BiSbSe2S (P-6m2) by ML-r²SCAN -> hole effective mass mh* 0.52 m_0
ScYO3 (Pnma), Sc on Y's site by ML-r2SCAN with HSE06 band edges (remark: further charges may be stable) -> E(+1/0) - E_VBM 0.55 eV
Fm-3m KCl(100)/I4/mmm K2MgH4(001) heterojunction by ML-r2SCAN+rVV10 with HSE06 band edges -> band offset VBM(KCl) − VBM(K2MgH4) -2.62 eV
Sr2VTe3IrSe3 (P1) by ML-r2SCAN+rVV10 -> total (electronic + ionic) dielectric constant 23.5
SnAgFeGa5Sr4 (Pnma) by ML-r²SCAN -> shear modulus μ 27.9 GPa
GaCsS2 (P63/mmc), diffusion of interstitial S, path: the easiest by ML-r2SCAN+rVV10 on a learned potential's paths -> diffusion energy barrier 0.57 eV
a-Ca0.9Hf0.1O1.1 in contact with GaN by ML-r2SCAN with hybrid band edges (remark: a learned potential made the glass; this method failed a lab check) -> band offset CBM(Ca0.9Hf0.1O1.1) − CBM(GaN) 1.15 eV
Fm-3m CaS(100) on a P4/mmm MnPt(110) substrate by ML-r2SCAN+rVV10 (remark: this method failed a lab check) -> work of interfacial separation 1.34 J/m²